Approximate values from a learned model for materials that may not exist (not calculations)

We ran ML-r²SCAN on ordered Hf0.5Ti0.5Ir3 (space group Fm-3m, cubic) and found that its bulk modulus is 310 GPa.
When the (01-1) face of Cd7AlP16 (space group P1, triclinic) is calculated with ML-r²SCAN, the ionization energy is 4.88 eV.
When Cu in dilute solid solution in fcc aluminium is calculated with ML-r²SCAN, the heat of solution from its element is -0.09 eV.
We ran ML-r²SCAN+U on Ca2NiPaO6 (space group C2/m, monoclinic) (remark: without LO-TO splitting) and found that its top optical phonon is 717 cm-1.
We ran an ML model of a dielectric-dependent hybrid + SOC on K0.5Ag0.5TaO3/SrGeO3, coherently strained to (001)-oriented SrTiO3 (remark: this method failed a lab check) and found that its hole barrier from the first layer into the second is 0.10 eV.
When In0.125Ga0.875As0.3125Sb0.6875/In0.125Al0.875As0.5625Sb0.4375, coherently strained to (001)-oriented InP is calculated with ML-HSE06 + SOC (remark: this method failed a lab check), the hole barrier from the first layer into the second is 0.66 eV.
When the (100) surface of SrIn2Ta2O9 (space group Cmc21) is calculated with ML-r²SCAN, the ionization energy is 7.40 eV.
When an interstitial Ni atom in Zn4BeSe5 (space group I-4, tetragonal) is calculated with ML-r²SCAN+rVV10 with HSE06 band edges (remark: further charges may be stable), the transition level above valence band (+1/0) is 1.00 eV.
When substitutional F on the S site in RbH2S3 (space group C2, monoclinic) is calculated with ML-HSE06 (remark: further charges may be stable), the transition level above valence band (+1/0) is 1.07 eV.
We ran ML-r²SCAN+rVV10 on P4/mmm CuAu(001) on Fm-3m MgS(100) (remark: this method failed a lab check) and found that its work of separation is 1.15 J/m².
We ran ML-r²SCAN+rVV10 with HSE06 band edges on R-3m Sb(01-15) on top of R-3c ScBO3(10-14) (remark: this method failed a lab check) and found that its electron barrier is 2.43 eV.
We ran ML-r²SCAN on the (041) face of Ti2AlB2 (space group Cmmm, orthorhombic) and found that its adsorption energy of H by r2SCAN is -1.02 eV.
When melt-quenched amorphous yttrium-silicon-selenium-sulfur (21 at.% Y, 14 at.% Si, 56 at.% Se and 9 at.% S) is calculated with ML-r²SCAN (remark: a learned potential made the glass), the static dielectric constant is 12.6.
We ran ML-r²SCAN on YPt3Sr2 (space group P6_3/mmc, hexagonal) and found that its energy of formation is -1.02 eV/atom.
We ran ML-r²SCAN on the (001) face of ordered Ba0.5Ca0.5O (space group I4_1/amd, tetragonal) (from the bulk band edges) and found that its ionization energy is 3.31 eV.
We ran ML-r²SCAN with HSE06 band edges on substitutional Sn on the In site in CuZn3InS5 (space group P1, triclinic) (remark: further charges may be stable) and found that its transition level above valence band (+1/0) is 1.49 eV.